Surrogate-model predictions

ML-predicted DFT-HSE06 gives B on the Hf site paired with La on the Hf site in baddeleyite-type hafnium oxide (remark: shallow levels aren't counted) a (−/2−) charge transition level above the VBM of 1.59 eV. ML-estimated DFT-HSE06 predicts that C on the Si site paired with a Fe interstitial in hafnon (hafnium silicate) has an association energy for C(Si)⁻ + Fe(i)⁰ ⇌ (C(Si)-Fe(i))⁻ (energy released on pairing) of 2.19 eV. estimated DFT-r2SCAN gives As migration by the interstitial mechanism in SiC (P63mc) (4H, charge 0) a migration barrier of 1.67 eV. ML-estimated DFT-HSE06 gives Mo on the Al site paired with a Na interstitial in w-aluminum nitride an association energy for Mo(Al)⁺ + Na(i)⁺ ⇌ (Mo(Al)-Na(i))²⁺ (energy released on pairing) of -0.33 eV. ML-estimated DFT-HSE06 gives Cl on the N site paired with a N interstitial in h-boron nitride (remark: shallow levels aren't counted) a (+/0) charge transition level above the VBM of 3.71 eV. ML-DFT-HSE06 predicts that Fe on the In site paired with Sn on the In site in bixbyite indium oxide (Ia-3, No. 206) (remark: shallow levels aren't counted) has a (+/0) charge transition level above the VBM of 2.1 eV. ML-DFT-HSE06 predicts that Ge on the Al site paired with Y on the Al site in θ-alumina (C2/m, No. 12) has an association energy for neutral defects (energy released on pairing) of 0.16 eV. surrogate DFT-HSE06 predicts that Sb on Si's site next to Se on Si's site in diamond cubic Si (Fd-3m) (remark: shallow levels aren't counted) has a (+/0) charge transition level above the VBM of 1.02 eV. ML-estimated DFT-HSE06 predicts that Zr on the Sr site paired with a F interstitial in antiferrodistortive strontium titanate has an association energy for Zr(Sr)²⁺ + F(i)⁻ ⇌ (Zr(Sr)-F(i))⁺ (energy released on pairing) of 0.24 eV. ML-predicted DFT-HSE06 gives Ba on Zr's site next to Ca on Zr's site in monoclinic ZrO2 (P21/c) an association energy for Fermi level at the host's own trapped hole's level (energy released on pairing) of 1.28 eV. surrogate DFT-HSE06 predicts that an As-on-Ga antisite defect paired with In on the Ga site in cubic gallium arsenide has an association energy for EF at the CBM (energy released on pairing) of 0.08 eV. surrogate DFT-r2SCAN gives Ta(i) migration in beryllium oxide (P6_3mc, No. 186) (wurtzite, q=+3) a migration barrier of 2.27 eV. ML-estimated DFT-HSE06 predicts that F on As's site next to interstitial O in zinc-blende AlAs (F-43m) has an association energy for F(As)⁰ + O(i)⁰ ⇌ (F(As)-O(i))⁰ (energy released on pairing) of 1.02 eV. surrogate DFT-r2SCAN predicts that Ge(i) migration in indium phosphide (F-43m, No. 216) (zinc-blende, q=+4) has a migration barrier of 1.95 eV. estimated DFT-HSE06 gives O on Ge's site next to interstitial Ge in alpha-quartz GeO2 (P3121) an association energy for O(Ge)⁰ + Ge(i)²⁺ ⇌ (O(Ge)-Ge(i))²⁺ (energy released on pairing) of 2.82 eV. surrogate DFT-HSE06 gives Al on O's site next to Be on Al's site in rhombohedral LaAlO3 (R-3c) an association energy for Al(O)³⁺ + Be(Al)⁻ ⇌ (Al(O)-Be(Al))²⁺ (energy released on pairing) of 2.18 eV.